Learned estimates of DFT results for known or invented materials:

- CaAg9Al2 [I41/amd]: ML-r2SCAN lowest plasma frequency 4.42 eV
- AlCoSbAs [Fmmm], neutral Co monovacancy (V_Co), in the cobalt-rich limit: ML-r2SCAN unrelaxed formation energy 0.98 eV